Properties predicted by machine learning for known or invented materials (not simulated directly)

Within ML-HSE, IrP3 [Im-3] is found to have an estimated band gap of 0.61 eV. Within ML-HSE, KO6PaSrTi [P42/mnm] is found to have an estimated band gap of 4.20 eV. GaIO6Rb2 [Fm-3m] was studied in ML-HSE, where its estimated band gap equals 1.09 eV. Within ML-HSEsol, Ba4Pb3S4Se4Sr [P1] is found to have an estimated band gap of 2.19 eV.